Co2MnO4 in P4122 / ML-HSE06 hybrid DFT / electronic contribution to the dielectric constant: 5.52
SmMoO4Cl in C2/m, monoclinic / ML-r2SCAN meta-GGA / electronic contribution to the dielectric constant: 3.42
LiCaInAsP in Pmm2, orthorhombic / ML-r2SCAN meta-GGA / r2SCAN electronic dielectric constant: 9.3
Cs6PuMo2F15 in Imm2, orthorhombic / ML-r2SCAN+U and HSE06 / electronic contribution to the dielectric constant: 2.26
SrBiVO5 in P1 / ML-HSE06 hybrid DFT / electronic contribution to the dielectric constant: 3.87
Mg2B2O5 in P1 / ML-HSE06 hybrid DFT / electronic contribution to the dielectric constant: 2.56
RbYHf2O6 in P-31m, trigonal / ML-r2SCAN0 / electronic contribution to the dielectric constant: 2.89
C20H15N3O in P-1, triclinic / ML-HSE06 hybrid DFT / electronic contribution to the dielectric constant: 3.12